Surrogate-model predictions (not calculations):

With ML-r2SCAN+rVV10 shifted to the HSE06 gap, we obtain for C12H22O2 in P21 a threshold energy for direct absorption of 1 per micrometer of 6.2 eV.